Read every value below as a machine-learned estimate of what the stated method would give, not as a calculation or measurement. Some random noise has been added.

In this work, the relaxed separation energy per unit area for Rh(111)/β-NaFeO2-type LiGaO2(010) with 10.0 atoms of silicon per square nanometre between film and substrate (remark: not checked against measurements) at the surrogate r²SCAN level is 1.0 J m-2.
In the surrogate r²SCAN description of NiAl(110) on rock salt-type HfN(001) with sulfur impurities at 1.4e15 cm⁻² where the two meet (remark: not checked against measurements), the interfacial work of separation is 1.2 J m-2.
We consider the Cl(N)–Cd(Ga) pair in wurtzite GaN, for which the surrogate HSE pairing energy for neutral pair from neutral constituents (isolated defects minus complex) is 3.7 eV.
The surrogate r²SCAN number for the interfacial work of separation of the interface between Cu(001) and rock salt-type VN(110) containing an amount of sulfur equivalent to 0.68 ML (remark: not checked against measurements) is 1.6 J m-2.
Here the attachment energy (one extra neutral interstitial joining a neutral cluster, positive if bound) for one platinum atom in an interstitial position attached to a single B3V defect in diamond cubic Si (Fd-3m) is given by surrogate HSE as 3.8 eV.
For the CuAu(101)/rutile-type ZnF2(110) stack with 11.3 atoms/nm² of boron between the layers (remark: not checked against measurements), the work of adhesion (energy per area to part the interface into relaxed surfaces, leaving the impurity where the energy is lower) expected from surrogate r²SCAN is 0.1 J m-2.
Checked the surrogate HSE binding energy (positive if they attract) (between neutral defects) for Pd on Si's site next to interstitial N in zinc-blende SiGe (F-43m, an ordered alloy) and got 1.48 eV.
Surrogate r2SCAN+rVV10 predicts the separation energy per unit area (after relaxation, impurity kept on the side that minimizes the energy) for the Ir(001)/scheelite-type LiYF4(112) boundary decorated with an amount of phosphorus equivalent to 1/2 ML (remark: this method failed a lab check: a work of adhesion's change between two substrates) to be 0.3 J m-2.
The surrogate HSE result for the binding energy Eb for neutral defects (> 0 is attractive) of a Pt substitutional on Si next to interstitial Ta (Pt(Si)–Ta(i)) in 4H-silicon carbide is about 4.7 eV.
The surrogate HSE number for the binding energy of the complex (energy cost of separating the pair) for neutral defects of a nearest-neighbor Ca_{Ti}–Clᵢ pair in tetragonal SrTiO₃ is about 0.75 eV.
With the surrogate HSE functional, the pairing energy for neutral defects (energy cost of separating the pair) for B on Ga's site next to interstitial Pd in zinc-blende GaP (F-43m) works out to 0.4 eV.
Surrogate r2SCAN+rVV10 predicts the relaxed adhesion energy (work per area to split the interface, minimized over which surface keeps the impurity) for FeB-type TiB(210) coated with NiAl(110), with hydrogen at 6.4 atoms per nm² at the boundary (remark: this method has passed no lab check, and failed one on pairs that react) to be 2.68 J m-2.
For TiO2(110) (rutile type) covered first with a sheet density of 1.3e15 zirconium atoms per cm² and then with Sb(0001) (remark: not checked against measurements), the surrogate r²SCAN relaxed interfacial work of separation is 2.1 J m-2.
Note that the surrogate HSE binding energy for neutral pair from neutral constituents (positive means attraction) for substitutional Fe on the Ge site paired with interstitial Nb in zinc-blende SiGe (alloy in an ordered configuration) is 2.3 eV.
Surrogate HSE | a strontium–iron defect pair (Sr_Ge–Fe_i) in zinc-blende SiGe (No. 216, long-range-ordered alloy) | E_bind for neutral defects (isolated defects minus complex) | 3.1 eV
This section concerns a substitutional Ag impurity at the Ge site complexed with a substitutional Se impurity at the O site in rutile germanium dioxide (P4<sub>2</sub>/mnm), whose pair binding energy (> 0 is attractive) for neutral defects in surrogate HSE is 1.32 eV.
We consider an overlayer of Ru(0001) on rock salt-type MgO(110) with 7.2 atoms of fluorine per square nanometre at the buried interface (remark: not checked against measurements), for which the surrogate r²SCAN work of separation (relaxed separated slabs minus the joined interface, per unit area, with the impurity on its preferred side) is 2.0 J m-2.
